compound, symmetry, case, theory, remark, result
Si0.9Mg0.1O1.16N0.5/4H-SiC interface, -, -, ML-r2SCAN with hybrid band edges, a learned potential made the glass; this method failed a lab check, conduction-edge offset (Si0.9Mg0.1O1.16N0.5 relative to 4H-SiC) 2.35 eV
Cmcm Fe3Al2Si4(010)/R-3m RbDyO2(10-11) interface, -, -, ML-r2SCAN+rVV10, this method failed a lab check, work of separation 1.21 J/m²
Tl2Zr3C2, "P63/mmc, no. 194", -, ML-r²SCAN, -, intrinsic resistivity at 300 K 21.0 μΩ-cm
Pb3GeO5, "P21, no. 4", "chlorine dopant on an oxygen site (ClO), growth conditions most conducive to defect formation", ML-r2SCAN with HSE06 band edges, further charges may be stable, defect formation energy at mid-gap 0.89 eV
BiGdO3, "R-3, no. 148", -, ML-r²SCAN, -, modulus of rigidity 30.0 GPa
BaBr2, "Pnma, no. 62", tellurium dopant on a bromine site (TeBr), ML-r2SCAN with HSE06 band edges, further charges may be stable, (+1/0) thermodynamic transition level above the valence band edge 1.69 eV
a-Si20.6Al9.8Hf4.5O65, -, -, ML-r2SCAN+rVV10, a learned potential made the glass, formation energy -3.09 eV/atom
amorphous Al54Sr30Si16 oxynitride with 36% N, -, -, ML-r2SCAN with HSE06's shift, a learned potential made the glass; this method failed a lab check, predicted Tauc-plot optical bandgap 4.22 eV
Hf3Ge4C2N12, "P63/m, no. 176", -, ML-r2SCAN+rVV10, -, predicted band gap 2.45 eV
La8MgB2Ir5Ru3, "C2/m, no. 12", -, ML-HSE06, -, predicted band gap 0.00 eV
Cu2Ga10Zr5Ba2, "P42/mcm, no. 132", -, ML-r2SCAN+rVV10, -, enthalpy of formation -0.51 eV/atom
a-Sn21.9Zn12.9Mg4.3O60.9, -, -, ML-r²SCAN, a learned potential made the glass, static dielectric constant 14.3
Bi3EuO4F4, "P-1, no. 2", -, ML-r²SCAN, without LO-TO splitting, maximum zone-center phonon frequency (no LO-TO splitting) 575 1/cm
a-Si22.4Mg8.8Sc4.4Al4.4O46.2N13.8, -, -, ML-r²SCAN, a learned potential made the glass, formation energy -2.55 eV/atom
amorphous Ti2Ho2O7 on SiGe3, -, -, ML-r2SCAN with hybrid band edges, a learned potential made the glass; this method failed a lab check; 4f levels left out, conduction-edge offset (Ti2Ho2O7 relative to SiGe3) 1.56 eV
TiNi3/AlAs(110), -, -, ML-r2SCAN with HSE06 band edges, this method failed a lab check, Schottky barrier height for electrons 0.79 eV
amorphous Hf68Sc16Ti12P4 oxide, -, -, ML-r²SCAN, a learned potential made the glass, static dielectric constant 19.3
a-AsSbS (atomic ratio As:Sb:S = 26:39:35), -, -, ML-r2SCAN+rVV10, a learned potential made the glass, mass per unit volume 4.68 g/cm3
GaAsSb (43.75% Sb)/InAsP (12.5% P) (substrate: InP(001)), -, -, ML-HSE06 + SOC, this method failed a lab check, CBO (InAs0.875P0.125 − GaAs0.5625Sb0.4375) -0.52 eV
ZrO2 with a FeIr overlayer, -, -, ML-r²SCAN, a learned potential made the glass; this method failed a lab check, "Φ_m,eff 4.61 eV"
Si/SiGe (12.5% Ge) (substrate: Si0.5Ge0.5(110)), -, -, ML-HSE06 + SOC, this method failed a lab check, VBO (Si − Si0.875Ge0.125) -0.07 eV
a-GeTeSe (atomic ratio Ge:Te:Se = 9:13:78), -, -, an ML model of a learned potential, -, density (d) 4.33 g/cm3
InCr2TlBaO7, "Pm, no. 6", at T = 300 K, ML-r2SCAN+U, -, lattice thermal conductivity κ_l in the absence of isotopic disorder 3.5 W m-1 K-1
Sr3Mg2P3, P2/c, (10-1) surface, ML-r²SCAN, -, electron work function 2.35 eV